formula, space group, case, functional, remark, formation energy with the Fermi level at midgap [eV]
WO(P₂O₇), C2/m, "Hg interstitial (Hgᵢ), at the allowed chemical potentials that minimize its formation energy", ML-r²SCAN+rVV10 with HSE06 band edges, further charges may be stable, 0.02